La3SeO7 (Cmcm, orthorhombic) was studied in ML-DFT-HSE06, where its estimated band gap equals 0.00 eV.
a monoclinic ZrSe3(001)/cubic MnSe(100) heterostructure was studied in ML-r2SCAN+rVV10 with HSE06 band edges, where its VBM of the film relative to the substrate equals -0.64 eV.
Na2ZrAs2S6 (P-3) was studied in ML-r2SCAN+rVV10, where its estimated band gap equals 1.75 eV.
Within ML-DFT-r2SCAN, the (011) surface of K2SrCdF6 (P21/c) is found to have an E_surf of 0.47 J/m^2.
germanium selenide (GeSe) (Pnma, orthorhombic) was studied in ML-DFT-r2SCAN, where its bulk modulus B equals 23.1 GPa.
GaNaKRbCl6 (R-3m, rhombohedral) was studied in ML-DFT-HSE06, where its estimated band gap equals 4.99 eV.
Within ML-RPBE, an In5Mn8(001) slab (Pnma, orthorhombic) is found to have an adsorption energy of OH calculated with the RPBE functional of -0.77 eV.
In2BaSe4 (Cccm, orthorhombic) was studied in ML-r2SCAN+rVV10 (remark: without LO-TO splitting), where its highest-frequency Γ mode without LO–TO splitting equals 244 1/cm.
Within an ML model of a learned potential, amorphous Ge29Si9Se41S21 (at.%) is found to have a mass density of 3.59 g/cm³.
Within an ML model of an optimally tuned hybrid with spin-orbit coupling, GaNHF (P21, monoclinic) is found to have an estimated band gap of 5.77 eV.
GaCdCu2Te4 (I-42m, tetragonal) was studied in ML-r2SCAN+rVV10, quasi-harmonic to first order, where its r2SCAN-calculated average linear thermal expansivity at T = 300 K equals 8.2 10⁻⁶/K.
Within ML-DFT-r2SCAN, Pt9Ag27Cu2Al4Mn6 (P4/mmm, tetragonal) is found to have a plasma energy of 4.68 eV.
amorphous Si0.6Ba0.4O1.6 on monolayer WS2 was studied in ML-r2SCAN with hybrid band edges (remark: a learned potential made the glass; this method failed a lab check), where its conduction band offset (barrier for electrons) equals 3.01 eV.
Within an ML model of the study of adsorption in HSE06 (starting from r2SCAN's structures), the (001) surface of Ce3Ni21Ag7Rh (C2/m) is found to have a ΔE_ads(COOH) at the HSE06 level of -0.91 eV.
Within ML-DFT-r2SCAN, antimony telluride (Sb2Te3) (C2/m, monoclinic) is found to have a direction-averaged phonon thermal conductivity of the isotopically pure crystal at 300 K from the Boltzmann transport equation with r2SCAN of 1.07 W/(m K).
Within ML-DFT-r2SCAN, strontium pyrotantalate (Sr2Ta2O7) (Fd-3m, cubic) is found to have a shear modulus of elasticity of 108 GPa.
Within ML-HSE06 + spin-orbit coupling, the GaAs/ZnTe0.125Se0.875 heterojunction (substrate: InP(001)) (remark: this method failed a lab check) is found to have a VBM of the first layer relative to the second layer of 0.72 eV.
Within ML-r2SCAN+rVV10, Rh4Bi3Ti4Sc9 (Cmmm, orthorhombic) is found to have a shear modulus of elasticity of 42.0 GPa.
ordered Sr1.5Ca1.5GaP3 (P-1, triclinic) was studied in ML-r2SCAN+rVV10, where its ΔH_f equals -1.20 eV/atom.
A neutral Ga vacancy in Ca8Mg2Ga (C2/m) (Ga-rich) was studied in ML-DFT-r2SCAN, where its formation energy equals 1.61 eV.
Within ML-r2SCAN on a learned potential's paths, yttrium vacancy diffusion in YGd3AsN3O16 (R3m, rhombohedral) (ion charge: 3, path: the easiest) is found to have a migration energy barrier of 2.52 eV.
amorphous (TeO2)0.753(GeO2)0.134(HfO2)0.082(In2O3)0.031 was studied in ML-r2SCAN+rVV10 (remark: a learned potential made the glass), where its energy of formation equals -1.42 eV/atom.
a hexagonal BN(0001)/monoclinic Ag2SiS3(10-1) heterostructure was studied in ML-r2SCAN+rVV10 with HSE06 band edges, where its VBM of the film relative to the substrate equals -0.50 eV.
Within ML-r2SCAN+rVV10, AuPS4 (C2/m, monoclinic) is found to have an electron effective mass m* of 0.74 mₑ.